## tetragonal La₅In₃ (I4/mcm, tetragonal)
ML-r2SCAN meta-GGA results
room-temperature resistivity: 200 μΩ-cm

## GaSb₀.₀₆₂₅As₀.₉₃₇₅/In₀.₃₇₅Al₀.₆₂₅As₀.₁₂₅P₀.₈₇₅ heterojunction grown on GaAs(001)
ML-HSE06 + SOC results
remark: this method failed a lab check
conduction band step from GaAs₀.₉₃₇₅Sb₀.₀₆₂₅ to In₀.₃₇₅Al₀.₆₂₅As₀.₁₂₅P₀.₈₇₅: 0.13 eV

## CoPt7 (Fm-3m), neutral Co vacancy, Co-rich
ML-r2SCAN meta-GGA results
E_f: 0.87 eV

## a-Si₀.₆₃Al₀.₂₈Ti₀.₀₉O₁.₈₆
an ML model of a learned potential results
dens.: 2.36 g/cm3

## monoclinic YZrTeF₅ (P2₁/m, monoclinic)
ML-r2SCAN meta-GGA results
rigidity modulus: 38.5 GPa

## triclinic AlFe₇PdS₁₂ (P1̄, triclinic)
ML-r2SCAN meta-GGA results
bulk modulus B: 49.5 GPa

## cubic Sc₄SbS₈ (F4̄3m, cubic)
ML-r2SCAN meta-GGA results
predicted bandgap energy: 0.00 eV

## monolayer arsenene in contact with Au(110)
ML-r2SCAN+rVV10 results
unrelaxed W_sep: 1.00 J/m^2